# Output of a DFT surrogate for materials that may not exist

Hf2Ni on ZnSe(110); ML-r2SCAN with HSE06 band edges (remark: this method failed a lab check); n-type SBH 0.52 eV